Approximate values from a learned model for known or invented materials

With ML-r²SCAN, we obtain for CaIrAl4 (space group Pmma, orthorhombic) an absorption of a small sphere in water (400 to 700 nm) of 10.7 μm²/μm³.

Calculations on Mn3Pd12Ge (space group I4_132, cubic) with ML-r²SCAN yield an absorption of a small sphere in water (400 to 700 nm) of 14.0 μm²/μm³.

Calculations on Sc3Mg4Pd4 (space group Immm) with ML-r²SCAN yield an absorption of a small sphere in water (400 to 700 nm) of 26.7 μm²/μm³.

With ML-r²SCAN, we obtain for Sc2FeMoRh11 (space group R-3c) an absorption of a small sphere in water (400 to 700 nm) of 8.70 μm²/μm³.

Calculations on Y2RuPt (space group P4/mmm, tetragonal) with ML-r²SCAN yield an absorption of a small sphere in water (400 to 700 nm) of 20.5 μm²/μm³.

Calculations on Sr6Al3Ga2Cu (space group R-3m, rhombohedral) with ML-r²SCAN+rVV10 yield an absorption of a small sphere in water (400 to 700 nm) of 21.8 μm²/μm³.

With ML-r²SCAN, we obtain for SmCoSb2 (space group P4/nmm, tetragonal) an absorption of a small sphere in water (400 to 700 nm) of 17.3 μm²/μm³.

With ML-r²SCAN, we obtain for Hf3Ag2Sn3 (space group P6_3/mcm, hexagonal) an absorption of a small sphere in water (400 to 700 nm) of 13.0 μm²/μm³.

With ML-r²SCAN, we obtain for Sr4Zn3GeRh4Au4 (space group Cm, monoclinic) an absorption of a small sphere in water (400 to 700 nm) of 21.3 μm²/μm³.

With ML-r²SCAN, we obtain for CaN3 (space group P63/mmc) an absorption of a small sphere in water (400 to 700 nm) of 41.5 μm²/μm³.

With ML-r²SCAN, we obtain for Hf3CoRh2Zn3 (space group P-62m, hexagonal) an absorption of a small sphere in water (400 to 700 nm) of 13.6 μm²/μm³.

Calculations on Ti2Nb3Ge3 (space group Cmcm, orthorhombic) with ML-r²SCAN yield an absorption of a small sphere in water (400 to 700 nm) of 13.0 μm²/μm³.

With ML-r²SCAN, we obtain for AlGa2Cu3Ir3Pt3 (space group P3m1, trigonal) an absorption of a small sphere in water (400 to 700 nm) of 16.1 μm²/μm³.

With ML-r²SCAN, we obtain for NbPdGe2 (space group P4/mmm, tetragonal) an absorption of a small sphere in water (400 to 700 nm) of 13.0 μm²/μm³.

Calculations on Nb8B (space group P4_2/mnm, tetragonal) with ML-r²SCAN yield an absorption of a small sphere in water (400 to 700 nm) of 12.3 μm²/μm³.

With ML-r²SCAN, we obtain for Y4AuCAs (space group Cmcm, orthorhombic) an absorption of a small sphere in water (400 to 700 nm) of 15.6 μm²/μm³.